Calculated results with some random noise added

Compound, Symmetry, Case, Functional, Remark, (2-/3-) charge transition level below the CBM [eV]
wurtzite GaN, "P63mc, hexagonal", Li–F complex (Li_Ga–F_i), approximate HSE06, Li_Ga–F_i can rearrange into a lower defect, 0.48